Surrogate-model predictions

{"compound": "Ti(0001)/HfS₃(001) junction", "method": "estimated r2SCAN+rVV10", "remark": "this method failed a lab check: work of separation", "W_sep [J/m²]": 3.62}
{"compound": "OsP₂(010)/Cs₂S₃(110) junction", "method": "estimated r2SCAN+rVV10", "W_sep [J/m²]": 0.61}
{"compound": "Pm-3m MgAu(111) on F-43m InP(111)B", "method": "estimated r2SCAN+rVV10", "remark": "this method failed a lab check: work of separation", "W_sep [J/m²]": 1.62}
{"compound": "NdCd(110)/AlB2-type YSi₂(101̄0) junction", "method": "estimated r2SCAN+rVV10", "W_sep [J/m²]": 1.93}
{"compound": "NbAs(101)/Nb₃B₄(001) junction", "method": "estimated r2SCAN+rVV10", "W_sep [J/m²]": 3.57}
{"compound": "R-3 CrCl3(0001) on Fm-3m CsF(100)", "method": "estimated r2SCAN+rVV10", "W_sep [J/m²]": 0.18}
{"compound": "TaP(001)/AlGaN₂(100) [wurtzite (11-20)] junction", "method": "estimated r2SCAN+rVV10", "remark": "this method failed a lab check: work of separation", "W_sep [J/m²]": 3.43}
{"compound": "LaTaO₄(100)/KLaO₂(101̄4) junction", "method": "estimated r2SCAN+rVV10", "W_sep [J/m²]": 1.11}
{"compound": "F-43m ZnTe(110) on P63mc BeO(10-10)", "method": "estimated r2SCAN+rVV10", "W_sep [J/m²]": 0.46}
{"compound": "NbSi₂(101̄0)/NbIr(101) junction", "method": "estimated r2SCAN+rVV10", "W_sep [J/m²]": 4.1}
{"compound": "Ag₃PO₄(100)/Ag₂SO₄(011) junction", "method": "estimated r2SCAN+rVV10", "W_sep [J/m²]": 0.85}
{"compound": "SrH₂(100)/RbLaO₂(101̄4) junction", "method": "estimated r2SCAN+rVV10", "W_sep [J/m²]": 0.67}
{"compound": "CoPt(001)/In(001) junction", "method": "estimated r2SCAN+rVV10", "W_sep [J/m²]": 2.8}
{"compound": "Mo₃Ga(100)/Nb₃B₂(100) junction", "method": "estimated r2SCAN+rVV10", "W_sep [J/m²]": 5.01}
{"compound": "hexagonal NbN(101̄0)/Ti₂GaC(0001) junction", "method": "estimated r2SCAN+rVV10", "W_sep [J/m²]": 4.6}
{"compound": "R-3c Ga2O3(10-11) on Pnma Sr2Ge(100)", "method": "estimated r2SCAN+rVV10", "W_sep [J/m²]": 2.18}
{"compound": "BAs(110)/Ca₃BiN(110) junction", "method": "estimated r2SCAN+rVV10", "W_sep [J/m²]": 0.98}
{"compound": "ThSe(100)/TaMoN(001) junction", "method": "estimated r2SCAN+rVV10", "W_sep [J/m²]": 1.52}
{"compound": "CuAl₂(211)/hexagonal Co(0001) junction", "method": "estimated r2SCAN+rVV10", "W_sep [J/m²]": 3.69}
{"compound": "BP(100)/PbTe(110) junction", "method": "estimated r2SCAN+rVV10", "W_sep [J/m²]": 0.9}
{"compound": "LaMg₃(111)/TiO₂(101) [P4₂/mnm] junction", "method": "estimated r2SCAN+rVV10", "remark": "this method failed a lab check: work of separation", "W_sep [J/m²]": 2.18}
{"compound": "Os(0001)/MgF₂(100) (rutile type) interface", "method": "estimated r2SCAN+rVV10", "remark": "this method failed a lab check: a work of adhesion's change between two substrates", "W_sep [J/m²]": 0.51}
{"compound": "I4/mcm W5Si3(100) on P-3m1 BaMg2Sb2(10-11)", "method": "estimated r2SCAN+rVV10", "remark": "this method failed a lab check: work of separation", "W_sep [J/m²]": 1.47}
{"compound": "P-3m1 Ta2C(10-10) on I4/mmm NbPd3(001)", "method": "estimated r2SCAN+rVV10", "W_sep [J/m²]": 5.74}